1. orthorhombic BaSrIn2 (Pmm2): ML-DFT-r2SCAN width of hyperbolic range 0.00 eV
2. Y3CoGa2Cu3 (Pm): ML-DFT-r2SCAN width of hyperbolic range 0.00 eV
3. monoclinic MgSc10Sn8Ir3 (P2/m): ML-DFT-r2SCAN width of hyperbolic range 0.00 eV
4. monoclinic Ba3Ca2Zr2Zn2 (C2/m): ML-DFT-r2SCAN width of hyperbolic range 0.00 eV
5. Ba8RhPtAg2 (P2/m): ML-DFT-r2SCAN width of hyperbolic range 0.00 eV
6. orthorhombic HfTa2Gd (Immm): ML-DFT-r2SCAN width of hyperbolic range 0.00 eV
7. hexagonal Cu11Sb3As4 (P-62m): ML-DFT-r2SCAN width of hyperbolic range 0.00 eV
8. Lu5CrAl4 (P4/mmm): ML-DFT-r2SCAN width of hyperbolic range 0.00 eV
9. orthorhombic FeCo2Be (Cmcm): ML-DFT-r2SCAN width of hyperbolic range 0.00 eV
10. orthorhombic Nb2Ni3Ir3 (Pmmm): ML-DFT-r2SCAN width of hyperbolic range 0.00 eV
11. CuAl2Ga8 (P4/mmm): ML-DFT-r2SCAN width of hyperbolic range 0.00 eV
12. CaMg2In5 (I4/mmm): ML-DFT-r2SCAN width of hyperbolic range 0.00 eV
13. tetragonal Ba2SrAg3Sb4 (P-4m2): ML-r²SCAN+rVV10 width of hyperbolic range 0.93 eV
14. orthorhombic CoGeAs (Pmn21): ML-DFT-r2SCAN width of hyperbolic range 0.14 eV
15. trigonal CsSrZnAu3 (P-3c1): ML-DFT-r2SCAN width of hyperbolic range 0.00 eV
16. rhombohedral TiInFe5Cu2Au3 (R3m): ML-DFT-r2SCAN width of hyperbolic range 0.00 eV
17. MgGaNi24B12 (P4mm): ML-DFT-r2SCAN width of hyperbolic range 0.00 eV
18. tetragonal Pd9Al2Bi (P4/mmm): ML-DFT-r2SCAN width of hyperbolic range 0.00 eV
19. Ba3IrGa3Si2 (P-62m): ML-DFT-r2SCAN width of hyperbolic range 0.00 eV
20. monoclinic Pt2In (C2/m): ML-DFT-r2SCAN width of hyperbolic range 0.00 eV
21. SRhPdSi2 (I-4m2): ML-DFT-r2SCAN width of hyperbolic range 0.00 eV
22. TiNbCr2 (I-4m2): ML-DFT-r2SCAN width of hyperbolic range 0.00 eV
23. tetragonal Ni2CoO (I4/mmm): ML-DFT-r2SCAN width of hyperbolic range 0.00 eV
24. monoclinic Y2AuGa (P21/m): ML-DFT-r2SCAN width of hyperbolic range 0.00 eV
25. Sc3AlPd2In3 (P-62m): ML-DFT-r2SCAN width of hyperbolic range 0.17 eV
26. Ba3CaMg4 (P4/mmm): ML-DFT-r2SCAN width of hyperbolic range 0.00 eV
27. tetragonal BaCoCdP (P4/nmm): ML-r²SCAN+rVV10 width of hyperbolic range 0.00 eV
28. orthorhombic Ca6Cu17Ag10Bi2 (Imma): ML-DFT-r2SCAN width of hyperbolic range 0.00 eV
29. Hf3AlSi6Ge2Ru12 (Pmma): ML-DFT-r2SCAN width of hyperbolic range 0.00 eV
30. tetragonal LaNbCuGa2 (I-4m2): ML-DFT-r2SCAN width of hyperbolic range 0.00 eV
31. Mg2Ti2Si (C2/c): ML-DFT-r2SCAN width of hyperbolic range 0.00 eV
32. monoclinic Y4BiPS2 (P2/m): ML-r²SCAN+rVV10 width of hyperbolic range 0.00 eV